Formula  Space group  Theory  Remark  Result
BeTe(110) with a MoAl5 overlayer  -  ML-r2SCAN meta-GGA  -  specific interface energy γ_i 1.2 J/m2
TiCu2Al on CdTe(001)  -  ML-r2SCAN meta-GGA  -  specific interface energy γ_i 0.9 J/m2
Ca2ZnSbAs  P21/m  ML-r2SCAN+rVV10  -  bulk modulus 41 GPa
interface between Sr(001) and diamond-type C(001)  -  ML-r2SCAN+rVV10  this method failed a lab check  W_sep 2.4 J/m2